Estimates for ideal, clean interfaces

Within estimated r2SCAN+rVV10, Fe(110) on top of TaN-terminated ε-TaN-structured TaN(11−21) (remark: this method has passed no lab check, and failed one on pairs that react) is found to have a reversible work per unit area to separate the interface into two free surfaces of 3.46 J/m^2.
Ir(100) on SrGa<sub>4</sub>O<sub>7</sub>(100) was studied in estimated r2SCAN+rVV10 (remark: this method failed a lab check: work of separation), where its work per unit area to separate the interface into two free surfaces equals 2.39 J/m^2.
Rb<sub>2</sub>O(111) on Ga<sub>2</sub>Te<sub>5</sub>(100) was studied in estimated r2SCAN+rVV10, where its work per unit area to separate the interface into two free surfaces equals 0.38 J/m^2.
Cd(0001) on top of baddeleyite-structured HfO<sub>2</sub>(−111) was studied in estimated r2SCAN+rVV10 (remark: this method failed a lab check: a work of adhesion's change between two substrates), where its reversible work per unit area to separate the interface into two free surfaces equals 0.61 J/m^2.
Within estimated r2SCAN+rVV10, Ru<sub>4</sub>Si<sub>3</sub>(001) on YH<sub>2</sub>(111) is found to have a work per unit area to separate the interface into two free surfaces of 2.44 J/m^2.
Within estimated r2SCAN+rVV10, CaTi<sub>2</sub>O<sub>4</sub>(010) on NiCl<sub>2</sub>(0001) (remark: this method failed a lab check: work of separation) is found to have a work per unit area to separate the interface into two free surfaces of 0.43 J/m^2.
LaSe(100) on IrGe(101) was studied in estimated r2SCAN+rVV10, where its work per unit area to separate the interface into two free surfaces equals 2.31 J/m^2.
Within estimated r2SCAN+rVV10, Zr(0001) on top of YAlO<sub>3</sub>(001) (remark: this method failed a lab check: a work of adhesion's change between two substrates) is found to have a reversible work per unit area to separate the interface into two free surfaces of 2.37 J/m^2.